Estimates for ideal, clean interfaces

{"formula": "P21/c ZrO2(110) on C2/m BiSe2(10-1)", "xc": "ML-r2SCAN+rVV10", "work of separation [J/m²]": 0.68}
{"formula": "A15 W(111)/orthorhombic Mo2C(101)", "xc": "ML-r2SCAN+rVV10", "work of separation [J/m²]": 6.11}
{"formula": "trigonal IrGe4(0001)/cubic LaRh2(111)", "xc": "ML-r2SCAN+rVV10", "work of separation [J/m²]": 3.27}
{"formula": "B2 NdZn(100)/tetragonal AlGaAs2(100) [zincblende (110)]", "xc": "ML-r2SCAN+rVV10", "remark": "this method failed a lab check: work of separation", "work of separation [J/m²]": 1.97}
{"formula": "hexagonal BeO(10-10)/B1 LiF(100)", "xc": "ML-r2SCAN+rVV10", "work of separation [J/m²]": 0.76}
{"formula": "cubic ZnTe(100)/cubic BaSnO3(100)", "xc": "ML-r2SCAN+rVV10", "work of separation [J/m²]": 1.11}
{"formula": "tetragonal Hf2Ge(211)/tetragonal Zr3Te(110)", "xc": "ML-r2SCAN+rVV10", "work of separation [J/m²]": 3.65}
{"formula": "M-LiTa3O8(110)/rhombohedral InF3(10-14)", "xc": "ML-r2SCAN+rVV10", "work of separation [J/m²]": 1.07}